NdHo$_7$Rh$_8$O$_{24}$ (space group P6$_3$/m); ML-r2SCAN, quasi-harmonic to first order; average linear CTE at 300 K (r2SCAN) 7 ppm/°C
tungsten monoboride (space group Cmcm); ML-r²SCAN; average linear thermal expansion coefficient at 300 K 6 ppm/°C
Cs$_5$Ge$_2$TeS$_6$ (space group P-1); ML-r²SCAN; average linear thermal expansion coefficient at 300 K 29 ppm/°C
Gd$_2$SnO$_2$Se$_3$ (space group Pnma); ML-r²SCAN; average linear thermal expansion coefficient at 300 K 12 ppm/°C
KNa2PO4 (space group Pna21); ML-r2SCAN, quasi-harmonic to first order; average linear CTE at 300 K (r2SCAN) 22 ppm/°C
ordered Zn$_{0.25}$Cd$_{0.75}$Te (space group P-43m); ML-r2SCAN+rVV10; average linear thermal expansion coefficient at 300 K 6 ppm/°C
WSiSb$_2$ (space group P6$_3$/mmc); ML-r²SCAN; average linear thermal expansion coefficient at 300 K 7 ppm/°C
Ta$_2$TiCu$_3$HgW$_6$ (space group Cmcm); ML-r2SCAN, quasi-harmonic to first order; average linear CTE at 300 K (r2SCAN) 7 ppm/°C
Ba$_4$Mo$_6$O$_{19}$ (space group I23); ML-r2SCAN, quasi-harmonic to first order; average linear CTE at 300 K (r2SCAN) 5 ppm/°C
CuSiAsTe (space group Pmma); ML-r2SCAN+rVV10, quasi-harmonic to first order; average linear CTE at 300 K (r2SCAN) 8 ppm/°C
V3P2 (space group P4/mbm); ML-r²SCAN; average linear thermal expansion coefficient at 300 K 9 ppm/°C
Ca$_2$O$_2$As (space group C2/c); ML-r2SCAN, quasi-harmonic to first order; average linear CTE at 300 K (r2SCAN) 13 ppm/°C
Hf$_2$NbV$_4$B$_{12}$W$_2$ (space group Immm); ML-r2SCAN, quasi-harmonic to first order; average linear CTE at 300 K (r2SCAN) 6 ppm/°C
Y3Er2As3Pt5O25 (space group P1); ML-r2SCAN, quasi-harmonic to first order; average linear CTE at 300 K (r2SCAN) 5 ppm/°C
CdSmBi$_3$Te$_7$ (space group Cmm2); ML-r2SCAN, quasi-harmonic to first order; average linear CTE at 300 K (r2SCAN) 15 ppm/°C
Dy$_6$Ni$_{16}$Ga$_7$Cu (space group Fm-3m); ML-r2SCAN, quasi-harmonic to first order; average linear CTE at 300 K (r2SCAN) 13 ppm/°C
BaAl$_2$C$_2$ (space group I4/mcm); ML-r2SCAN, quasi-harmonic to first order; average linear CTE at 300 K (r2SCAN) 8 ppm/°C
BaCrO3 (space group Pm-3m); ML-r2SCAN, quasi-harmonic to first order; average linear CTE at 300 K (r2SCAN) 12 ppm/°C
AuGeTe$_3$ (space group C2/m); ML-r2SCAN, quasi-harmonic to first order; average linear CTE at 300 K (r2SCAN) 14 ppm/°C
Ni$_3$TaGe$_6$ (space group I4/mmm); ML-r2SCAN, quasi-harmonic to first order; average linear CTE at 300 K (r2SCAN) 14 ppm/°C
LiCdZnInTe$_4$ (space group I-4); ML-r2SCAN+rVV10; average linear thermal expansion coefficient at 300 K 7 ppm/°C
Gd$_2$VO$_6$ (space group P2/c); ML-r2SCAN, quasi-harmonic to first order; average linear CTE at 300 K (r2SCAN) 8 ppm/°C
Ra$_2$ScAmO$_6$ (space group Fm-3m); ML-r2SCAN, quasi-harmonic to first order; average linear CTE at 300 K (r2SCAN) 10 ppm/°C
ScMgNiCu (space group F-43m); ML-r2SCAN, quasi-harmonic to first order; average linear CTE at 300 K (r2SCAN) 15 ppm/°C
K$_6$Pa$_2$NbP$_6$O$_{24}$ (space group P-3); ML-r²SCAN; average linear thermal expansion coefficient at 300 K 13 ppm/°C
Ni$_2$HgSbSe$_4$ (space group I-42m); ML-r²SCAN; average linear thermal expansion coefficient at 300 K 9 ppm/°C
Y$_4$Sc$_3$B$_3$C$_4$ (space group P4mm); ML-r²SCAN; average linear thermal expansion coefficient at 300 K 7 ppm/°C
Li$_3$Cs$_2$F$_4$ (space group P3m1); ML-r2SCAN, quasi-harmonic to first order; average linear CTE at 300 K (r2SCAN) 30 ppm/°C
Ca$_4$PdO$_6$ (space group R-3c); ML-r2SCAN, quasi-harmonic to first order; average linear CTE at 300 K (r2SCAN) 12 ppm/°C
HgZn3Te4 (space group I-42m); ML-r²SCAN; average linear thermal expansion coefficient at 300 K 9 ppm/°C
Hf$_3$HgC (space group Cmcm); ML-r2SCAN, quasi-harmonic to first order; average linear CTE at 300 K (r2SCAN) 7 ppm/°C
PbAl4O7 (space group C2/c); ML-r2SCAN, quasi-harmonic to first order; average linear CTE at 300 K (r2SCAN) 2 ppm/°C